Estimated by a model fitted to DFT

Calculations on Ga$_2$O$_3$ (01$\bar{1}$2) [R$\bar{3}$c] covered by Ti$_2$AlC (0001) [P6$_3$/mmc] with ML-estimated r²SCAN+rVV10 (remark: this method failed a lab check: work of separation) yield a work of separation W$_{sep}$ of 4.19 J m⁻².
With ML-estimated r²SCAN+rVV10, we obtain for the Ta$_2$Si (101)/Cr (110) interface (remark: this method has passed no lab check, and failed one on pairs that react) a work of separation W$_{sep}$ of 4.66 J m⁻².
Calculations on I4/mmm WSi2(110) on Pnnm PtGe2(010) with ML-estimated r²SCAN+rVV10 yield a work of separation W$_{sep}$ of 2.35 J m⁻².
Calculations on HfSiO$_4$ (101) [I4$_1$/amd] covered by Ta$_3$B$_2$ (110) [P4/mbm] with ML-estimated r²SCAN+rVV10 (remark: this method failed a lab check: work of separation) yield a work of separation W$_{sep}$ of 2.43 J m⁻².
With ML-estimated r²SCAN+rVV10, we obtain for BaF$_2$ (110) [Fm$\bar{3}$m] covered by Cu (110) [Fm$\bar{3}$m] (remark: this method failed a lab check: work of separation) a work of separation W$_{sep}$ of 0.55 J m⁻².
With ML-estimated r²SCAN+rVV10, we obtain for Ti$_2$O (10$\bar{1}$0) [P$\bar{3}$m1] covered by SrMg (100) [Pm$\bar{3}$m] a work of separation W$_{sep}$ of 2.39 J m⁻².
With ML-estimated r²SCAN+rVV10, we obtain for InSb (110) [F$\bar{4}$3m] covered by ThNiSn (110) [F$\bar{4}$3m] a work of separation W$_{sep}$ of 1.81 J m⁻².
Calculations on MoSe$_2$ (0001) [P6$_3$/mmc] covered by ZnTe (111)B [F$\bar{4}$3m] with ML-estimated r²SCAN+rVV10 yield a work of separation W$_{sep}$ of 0.23 J m⁻².
With ML-estimated r²SCAN+rVV10, we obtain for LaAlO$_3$ (0001) [R$\bar{3}$c] covered by Ir$_3$Si (101) [I4/mcm] (remark: this method failed a lab check: work of separation) a work of separation W$_{sep}$ of 1.39 J m⁻².
Calculations on CuScO$_2$ (11$\bar{2}$0) [P6$_3$/mmc] covered by CaHI (001) [P4/nmm] with ML-estimated r²SCAN+rVV10 yield a work of separation W$_{sep}$ of 0.34 J m⁻².
With ML-estimated r²SCAN+rVV10, we obtain for RbCaF$_3$ (100) [Pm$\bar{3}$m] covered by MgTe (10$\bar{1}$0) [P6$_3$mc] a work of separation W$_{sep}$ of 0.68 J m⁻².
Calculations on C2/m CuAl(001) on P212121 As2O5(100) with ML-estimated r²SCAN+rVV10 (remark: this method failed a lab check: work of separation) yield a work of separation W$_{sep}$ of 3.07 J m⁻².
Calculations on Cu$_2$MgSiS$_4$ (010) [Pmn2$_1$] covered by InSbS$_3$ (001) [Pnma] with ML-estimated r²SCAN+rVV10 yield a work of separation W$_{sep}$ of 0.25 J m⁻².
Calculations on Pm-3m SrTl(111) on R-3c InF3(01-12) with ML-estimated r²SCAN+rVV10 (remark: this method failed a lab check: work of separation) yield a work of separation W$_{sep}$ of 2.86 J m⁻².
With ML-estimated r²SCAN+rVV10, we obtain for TbHg (100) [Pm$\bar{3}$m] covered by TaAs$_2$ (20$\bar{1}$) [C2/m] a work of separation W$_{sep}$ of 2.9 J m⁻².
Calculations on Pnma Ir2Si(100) on P42/nmc HfO2(100) with ML-estimated r²SCAN+rVV10 (remark: this method failed a lab check: work of separation) yield a work of separation W$_{sep}$ of 1.97 J m⁻².